Machine-learning estimates for known or invented materials.

Calculations on InAs/In0.25Ga0.75Sb on In0.9375Ga0.0625P(001) with ML-HSE06+SOC (remark: this method failed a lab check) yield a valence-band edge of the first layer above that of the second layer of -0.81 eV. With ML-HSE06+SOC, we obtain for GaP0.875As0.125/AlP0.5As0.5, coherently strained to (001)-oriented GaAs0.125P0.875 (remark: this method failed a lab check) a valence-band edge of the first layer above that of the second layer of 0.31 eV. Calculations on In0.375Al0.625As/AlAs0.1875P0.5625Sb0.25 on InP(110) with ML-HSE06+SOC (remark: this method failed a lab check) yield a valence-band edge of the first layer above that of the second layer of -0.09 eV. Calculations on In0.625Ga0.375As0.9375P0.0625/In0.625Al0.375As on InP(001) with ML-HSE06+SOC (remark: this method failed a lab check) yield a valence-band edge of the first layer above that of the second layer of 0.16 eV. Calculations on Cd0.3125Mg0.6875Te/Cd0.75Mg0.25Te on CdTe(001) with ML-HSE06+SOC (remark: this method failed a lab check) yield a valence-band edge of the first layer above that of the second layer of -0.27 eV. Calculations on AlSb0.625P0.375/Al0.8125In0.1875P, coherently strained to (110)-oriented InAs0.9375Sb0.0625 with ML-HSE06+SOC (remark: this method failed a lab check) yield a valence-band edge of the first layer above that of the second layer of 0.46 eV. With ML-HSE06+SOC, we obtain for Zn0.6875Mg0.3125Se0.8125Te0.1875/In0.375Al0.625As0.8125Sb0.1875, coherently strained to (001)-oriented InP (remark: this method failed a lab check) a valence-band edge of the first layer above that of the second layer of -0.81 eV. With ML-HSE06+SOC, we obtain for In0.0625Ga0.9375As0.125Sb0.875/In0.5Ga0.5As0.625P0.375, coherently strained to (001)-oriented InP (remark: this method failed a lab check) a valence-band edge of the first layer above that of the second layer of 0.86 eV. Calculations on Al0.875In0.125Sb/In0.1875Al0.25Ga0.5625As0.3125Sb0.6875, coherently strained to (110)-oriented InAs with ML-HSE06+SOC (remark: this method failed a lab check) yield a valence-band edge of the first layer above that of the second layer of -0.04 eV. Calculations on Ge/InSb, coherently strained to (001)-oriented Si0.75Ge0.25 with ML-HSE06+SOC (remark: this method failed a lab check) yield a valence-band edge of the first layer above that of the second layer of -0.76 eV. Calculations on InAs/In0.5Al0.0625Ga0.4375As, coherently strained to (001)-oriented InP with ML-HSE06+SOC (remark: this method failed a lab check) yield a valence-band edge of the first layer above that of the second layer of 0.17 eV. Calculations on Ge/Zn0.375Cd0.625S0.625Se0.375, coherently strained to (001)-oriented Si0.65625Ge0.34375 with ML-HSE06+SOC (remark: this method failed a lab check) yield a valence-band edge of the first layer above that of the second layer of 1.67 eV. Calculations on Ge0.625Si0.375/Mg0.1875Zn0.8125Se, coherently strained to (110)-oriented GaAs with ML-HSE06+SOC (remark: this method failed a lab check) yield a valence-band edge of the first layer above that of the second layer of 1.48 eV. Calculations on In0.5Al0.3125Ga0.1875As/In0.375Al0.3125Ga0.3125As, coherently strained to (110)-oriented GaAs with ML-HSE06+SOC (remark: this method failed a lab check) yield a valence-band edge of the first layer above that of the second layer of 0.03 eV. Calculations on Ga0.9375Al0.0625N/In0.1875Al0.6875Ga0.125N, coherently strained to (0001)-oriented GaN with ML-HSE06+SOC (remark: this method failed a lab check) yield a valence-band edge of the first layer above that of the second layer of 0.20 eV. With ML-HSE06+SOC, we obtain for Zn0.6875Hg0.3125Se/InP0.625As0.375, coherently strained to (001)-oriented InAs0.25P0.75 (remark: this method failed a lab check) a valence-band edge of the first layer above that of the second layer of -0.22 eV. With ML-HSE06+SOC, we obtain for In0.1875Al0.4375Ga0.375N/AlN on GaN(10−10) (remark: this method failed a lab check) a valence-band edge of the first layer above that of the second layer of 0.50 eV. With ML-HSE06+SOC, we obtain for In0.9375Ga0.0625P/Al0.3125Ga0.6875Sb on Al0.75Ga0.25P(110) (remark: this method failed a lab check) a valence-band edge of the first layer above that of the second layer of -1.28 eV. With ML-HSE06+SOC, we obtain for Al0.75Ga0.25As0.0625Sb0.9375/In0.6875Ga0.3125Sb on GaSb(001) (remark: this method failed a lab check) a valence-band edge of the first layer above that of the second layer of -0.57 eV. Calculations on Zn0.25Cd0.75Se/In0.625Al0.375As0.4375P0.5625 on GaSb(001) with ML-HSE06+SOC (remark: this method failed a lab check) yield a valence-band edge of the first layer above that of the second layer of -0.55 eV. Calculations on In0.75Al0.25P/GaAs on InP(001) with ML-HSE06+SOC (remark: this method failed a lab check) yield a valence-band edge of the first layer above that of the second layer of -0.66 eV. Calculations on Al0.0625Ga0.9375As0.25P0.75/In0.25Al0.75As0.75P0.25, coherently strained to (001)-oriented InP with ML-HSE06+SOC (remark: this method failed a lab check) yield a valence-band edge of the first layer above that of the second layer of 0.37 eV. Calculations on Ge0.96875Si0.03125/In0.0625Al0.0625Ga0.875As, coherently strained to (001)-oriented GaAs with ML-HSE06+SOC (remark: this method failed a lab check) yield a valence-band edge of the first layer above that of the second layer of 0.56 eV. With ML-HSE06+SOC, we obtain for Al0.875In0.125N/Ga0.125Al0.875N, coherently strained to (10−10)-oriented Al0.1875Ga0.8125N (remark: this method failed a lab check) a valence-band edge of the first layer above that of the second layer of 0.11 eV.